Estimated by a model fitted to DFT

[estimated r2SCAN meta-GGA] monoclinic HfO2, Br diffusing interstitially, q = +3: migration barrier = 2.32 eV
[ML-predicted r2SCAN meta-GGA] ZnO, I diffusing interstitially, q = -1: migration barrier = 0.87 eV